crystal  space group  system  theory  energy of filled surface states above the top of the valence band [eV]
MgTiN2  Pna21  (010) surface  ML-r²SCAN  0.301
CaSnO3(10-10)  R-3, no. 148  -  ML-r2SCAN+U  0.85
LaMoO2(O2)  P-1, no. 2  (1 1 0) surface plane  ML-r2SCAN+U  0.355
ZnSnF6(10-11)  R-3, no. 148  -  ML-r2SCAN+U  0.444
Zn2NF(2 1 0)  Fd-3m, no. 227  -  ML-r²SCAN  0.456
Ga2RhF9  P-3m1  (01-11) surface  ML-r2SCAN+U  0.86
PrP3O9(0 1 0)  C2221, no. 20  -  ML-r²SCAN  1.28
K2LiGaP2(0 1 1)  Ibam, no. 72  -  ML-r2SCAN+rVV10  0.146